ML-r2SCAN+U predicts that Na4NiO3 (Cc) has a bulk elastic modulus of 49.1 GPa.

ML-r2SCAN meta-GGA predicts that Sc3RhPd2 (P4/n) has a bulk elastic modulus of 126 GPa.